Approximate values from a learned model for materials that may not exist (not simulated directly):

ML-HSE predicts that Sr2RhF8 (space group #12) has an estimated band gap of 2.4 eV.